Output of a DFT surrogate for known or invented materials (not simulated directly):

ML-r²SCAN+rVV10 with HSE06 band edges run on P21/c XeF4(10-2) on Pnma Sb2S3(100) finished: valence band step from the substrate to the film = -2.82 eV
ML-r2SCAN meta-GGA run on Ca2Al4CuSbPd16 in No. 1 finished: ρ(300 K) = 17.7 micro-ohm cm
ML-r2SCAN meta-GGA run on a-HfO2–crystalline VTc interface, interfacial oxygen 4.5 nm⁻² (remark: a learned potential made the glass) finished: ideal work of separation with unrelaxed surfaces = 2.98 J m⁻²
ML-HSE06 hybrid DFT run on Cu2Sr4As3O12F3 in No. 64 finished: estimated VBM–CBM gap = 4.21 eV
ML-r2SCAN meta-GGA run on In3TlTe5 in No. 155 finished: r2SCAN high-frequency relative permittivity = 9.2
ML-r²SCAN and r²SCAN+rVV10 run on Na3OCl in Pnma finished: high-frequency dielectric constant ε∞ = 2.63
ML-HSE06 hybrid DFT run on Ca3NdP3 in No. 194 finished: E_form = -1.27 eV per atom
ML-r2SCAN meta-GGA run on RhMn4Hf5 in No. 123 finished: E_form = -0.21 eV per atom
ML-r2SCAN meta-GGA run on Ti3SiO8(121) slab in No. 71 finished: valence band maximum below the vacuum level = 7.68 eV
ML-r²SCAN+rVV10 with HSE06 band edges run on Y3TaO7 (010) [C2221] with a Cu (110) [Fm-3m] overlayer (remark: this method failed a lab check) finished: n-SBH = 1.77 eV
ML-r²SCAN+rVV10 run on P21/c HfO2(111) on Pnma Ru2Si(010) (remark: this method failed a lab check) finished: work of separation = 1.71 J m⁻²
ML-HSE06 hybrid DFT run on ordered RbTe0.5S0.5 in No. 62, Te_i (remark: further charges may be stable) finished: E(0/+1) - E_VBM = 0.46 eV
ML-r²SCAN+rVV10 run on monolayer Sb2Te3 supported on Bi (01-12) finished: work of separation without relaxation = 0.36 J m⁻²
ML-r2SCAN meta-GGA run on GaCo2Ni3GeSb6 in P21/m finished: Drude plasma energy ħΩ_p = 3.32 eV
ML-r²SCAN with HSE06 band edges run on ZrPt3 on diamond (001) (remark: this method failed a lab check) finished: n-SBH = 4.37 eV
ML-r²SCAN+U run on Cr2Cu2KF11 in No. 139 finished: effective hole mass = 8.9 mₑ
ML-HSE06 hybrid DFT run on cesium hydroxide(211) slab in No. 87, from the bulk band edges finished: valence band maximum below the vacuum level = 4.79 eV
ML-r2SCAN meta-GGA run on SmPd4Ag5 in P4/mmm finished: Drude plasma frequency calculated with r2SCAN = 4.49 eV
ML-r²SCAN+rVV10 run on KGdSrSe2S in No. 63 finished: conduction-band effective mass = 0.68 mₑ
ML-r²SCAN+rVV10 run on C10H14N2O4 in No. 154 finished: E_form = -0.32 eV per atom
ML-r²SCAN+rVV10 run on CaSnO3 (10-14) [R-3] on top of AlP (110) [F-43m] (remark: this method failed a lab check) finished: work of separation = 1.74 J m⁻²
ML-r²SCAN+rVV10 run on ullmannite-type IrBiTe(100) slab finished: valence band maximum below the vacuum level = 4.76 eV
ML-r²SCAN+rVV10 run on Ho2CaS2Se2(001) slab in No. 10 (remark: 4f levels left out) finished: valence band maximum below the vacuum level = 4.36 eV
ML-r2SCAN meta-GGA run on copper selenophosphate(112) slab in No. 121 finished: valence band maximum below the vacuum level = 5.18 eV